B$_{2}$C$_{6}$Tl (P6/mmm, #191) | ML-r²SCAN | formation energy: -0.04 eV per atom
amorphous Al$_{0.59}$Si$_{0.23}$B$_{0.18}$O$_{0.646}$N$_{0.646}$ | ML-r²SCAN with HSE06's shift (remark: a learned potential made the glass; this method failed a lab check) | estimated Tauc gap: 4.86 eV
CrFe$_{2}$O$_{16}$W$_{3}$Zn$_{4}$ (P1, #1) | ML-r²SCAN+U | shear modulus: 57 GPa
As$_{2}$C$_{9}$Nb$_{2}$Zr$_{9}$ (P-3m1, #164) | ML-r²SCAN | shear modulus: 151 GPa
ordered Zr$_{0.5}$Ti$_{0.5}$O$_{2}$ (Cmmm, #65), (010)-oriented surface, from the bulk band edges | ML-HSE06 | ionization potential: 8.20 eV
Cu$_{4}$Ga$_{8}$Zr (I4/mmm, #139) | ML-r²SCAN | plasma frequency: 4.81 eV
chalcopyrite CuInTe$_{2}$ (001) with a hexagonal CdS (0001)B overlayer | ML-r²SCAN+rVV10 with HSE06 band edges | valence offset (film less substrate): -1.56 eV
Li solute in Cu at 500 K | ML-r²SCAN | free energy of segregation to grain boundaries: -0.25 eV
Al$_{0.7}$Hf$_{0.3}$O$_{1.65}$/4H-SiC interface | ML-r²SCAN with hybrid band edges (remark: a learned potential made the glass; this method failed a lab check) | electron barrier: 1.12 eV
Al$_{7}$Ca$_{2}$Cu$_{2}$Y (R-3m, #166) | ML-r²SCAN | shear modulus: 60 GPa
MgBe2S3 (Cmc21), (010) surface | an ML model of the study of adsorption in HSE06 (starting from r²SCAN+rVV10's structures) | adsorption energy of S by HSE06: 0.75 eV
cadmium silicon phosphide chalcopyrite, substitutional arsenic on the silicon site | ML-r²SCAN with HSE06 band edges (remark: further charges may be stable) | transition level above valence band (0/-1): 1.82 eV
B$_{2}$MnMo$_{4}$Si (I4/mcm, #140) | ML-r²SCAN | estimated band gap: 0.00 eV
Ti (Pm-3n), dilute Si solute | ML-r²SCAN | heat of solution from its element: -1.58 eV
amorphous As$_{10}$Ge$_{6}$Si$_{6}$Se$_{78}$ | ML-r²SCAN+D3 (remark: a learned potential made the glass) | formation energy: -0.08 eV/atom
GePd$_{5}$Zr (P4/mmm, #123) | ML-r²SCAN, quasi-harmonic to first order | mean linear thermal expansion at 300 K by r2SCAN: 10.8 10⁻⁶/K
CaH$_{4}$Rb$_{2}$ (I4/mmm, #139) | ML-r²SCAN+rVV10 | formation energy: -0.47 eV per atom
CuCo3Te6 (P-31m) | ML-HSE06 | estimated band gap: 0.00 eV
B$_{15}$Ir$_{2}$RuSi$_{3}$ (C2, #5) | ML-r²SCAN | formation energy: -0.11 eV per atom
NbO$_{7}$PTi (Pc, #7) | ML-r²SCAN | electronic permittivity by r2SCAN: 4.39
Li$_{2}$SO$_{4}$·H$_{2}$O (P2$_{1}$, #4), vacant oxygen site, in the growth that favours it most | ML-r²SCAN with HSE06 band edges (remark: further charges may be stable) | formation energy with Fermi level in mid gap: 1.40 eV
Ge$_{4}$ReZr (Pmmm, #47) | ML-r²SCAN | resistivity at 300 K: 52 μΩ cm
Sr$_{0.5}$Ca$_{0.5}$Zr$_{0.5}$Ti$_{0.5}$O$_{3}$/BaTiO$_{3}$ heterostructure grown on SrSnO$_{3}$(001) | an ML model of a dielectric-dependent hybrid with spin–orbit coupling (remark: this method failed a lab check) | electron barrier from the first layer into the second: -0.89 eV
Ag$_{2}$CaF$_{6}$Ni (Pmmn, #59) | ML-r²SCAN+U | mean electron effective mass: 0.54 electron masses